Surrogate-model predictions

| Formula | Symmetry | Case | Method | Binding energy of the complex (energy cost of separating the pair) for Se_P^+1 + Cr_i^+2 ⇌ (Se_P–Cr_i)^+3 [eV] |
|---|---|---|---|---|
| zinc-blende InP | F-43m | Se on P's site next to interstitial Cr | ML-predicted HSE06 hybrid DFT | -0.73 |